Predictions of a model fitted to DFT for materials that may not exist (not simulated directly):

- CaSnTeO6 [P-31c], temp. 300 K: ML-r2SCAN kL (no isotope scattering) 9.9 W/(m K)
- LiBiPd2O4 [P4/nmm], temp. 300 K: ML-r2SCAN kL (no isotope scattering) 15.0 W/(m K)
- Cu4Hf7S16 [R3m]: ML-r2SCAN mean κ_lat at 300 K with no phonon–isotope scattering (r2SCAN phonon BTE) 2.90 W/(m K)
- SrLi2TlB2PSe10 [C2/c], temp. 300 K: ML-r2SCAN+rVV10 kL (no isotope scattering) 0.39 W/(m K)
- Mg3MnSe4 [Pmn21]: ML-r2SCAN mean κ_lat at 300 K with no phonon–isotope scattering (r2SCAN phonon BTE) 13.0 W/(m K)
- Mg2Si2As3P [C2]: ML-r2SCAN mean κ_lat at 300 K with no phonon–isotope scattering (r2SCAN phonon BTE) 18.0 W/(m K)
- Be2YScTe5 [Cmc21], temp. 300 K: ML-r2SCAN+rVV10 kL (no isotope scattering) 3.7 W/(m K)
- HgTaO3 [I4122]: ML-r2SCAN+rVV10 mean κ_lat at 300 K with no phonon–isotope scattering (r2SCAN phonon BTE) 2.36 W/(m K)
- Na3AgCu4O8 [Cmmm]: ML-r2SCAN mean κ_lat at 300 K with no phonon–isotope scattering (r2SCAN phonon BTE) 8.0 W/(m K)
- BaB2Te4 [P4/nbm], temp. 300 K: ML-r2SCAN+rVV10 kL (no isotope scattering) 2.02 W/(m K)
- BaSrInGeN [P21/m], temp. 300 K: ML-r2SCAN+rVV10 kL (no isotope scattering) 2.46 W/(m K)
- ordered In0.2Al0.8As [I-4], temperature: 300: ML-r2SCAN mean κ_lat at 300 K with no phonon–isotope scattering (r2SCAN phonon BTE) 26.5 W/(m K)
- Ag2NaTaTe4 [P-42m], temperature: 300: ML-r2SCAN mean κ_lat at 300 K with no phonon–isotope scattering (r2SCAN phonon BTE) 1.02 W/(m K)
- AgPO2F2 [C2/c], temp. 300 K: ML-r2SCAN kL (no isotope scattering) 0.94 W/(m K)
- Y2MoWO9 [P4/m]: ML-r2SCAN mean κ_lat at 300 K with no phonon–isotope scattering (r2SCAN phonon BTE) 2.38 W/(m K)
- Sr3LaMn2W2O12 [P1], temp. 300 K: ML-r2SCAN+U kL (no isotope scattering) 2.68 W/(m K)
- Cd2FeCo3S2O12 [P4/nmm], temp. 300 K: ML-r2SCAN kL (no isotope scattering) 2.84 W/(m K)
- Cu2MgTiS4 [I-4], temp. 300 K: ML-r2SCAN kL (no isotope scattering) 3.7 W/(m K)
- SrB2S4 [P21/c], temp. 300 K: ML-r2SCAN kL (no isotope scattering) 2.20 W/(m K)
- As10Pb3O24 [P4/m]: ML-r2SCAN+rVV10 mean κ_lat at 300 K with no phonon–isotope scattering (r2SCAN phonon BTE) 0.98 W/(m K)
- K3Eu(NbO4)2 [P21/m], temp. 300 K: ML-r2SCAN kL (no isotope scattering) 1.12 W/(m K)
- Sr7NiBr16 [P63mc]: ML-r2SCAN+rVV10 mean κ_lat at 300 K with no phonon–isotope scattering (r2SCAN phonon BTE) 0.47 W/(m K)
- Be2GaCr3S8 [R-3m], temp. 300 K: ML-r2SCAN kL (no isotope scattering) 14.6 W/(m K)
- Na6Bi4P2O15 [P2/m], temp. 300 K: ML-r2SCAN+U kL (no isotope scattering) 1.07 W/(m K)
- Na2SeS4 [I4/m], temperature: 300: ML-r2SCAN+rVV10 mean κ_lat at 300 K with no phonon–isotope scattering (r2SCAN phonon BTE) 0.84 W/(m K)
- Bi2WO6 [Pca21], at 300 K: ML-r2SCAN kL (no isotope scattering) 1.95 W/(m K)
- CsLuBe6Se2S6 [R-3m], temperature: 300: ML-r2SCAN mean κ_lat at 300 K with no phonon–isotope scattering (r2SCAN phonon BTE) 10.8 W/(m K)
- La2OS2 [Immm]: ML-r2SCAN mean κ_lat at 300 K with no phonon–isotope scattering (r2SCAN phonon BTE) 5.2 W/(m K)
- Mg2GaAsN4 [Pmn21]: ML-r2SCAN mean κ_lat at 300 K with no phonon–isotope scattering (r2SCAN phonon BTE) 60 W/(m K)
- AgMn2InTe4 [I-42m], temp. 300 K: ML-r2SCAN+rVV10 kL (no isotope scattering) 2.27 W/(m K)
- Ba2Mn2In2SiO9 [R-3], at 300 K: ML-r2SCAN+U kL (no isotope scattering) 2.19 W/(m K)
- BaTaF7 [P21/m], temp. 300 K: ML-r2SCAN kL (no isotope scattering) 0.85 W/(m K)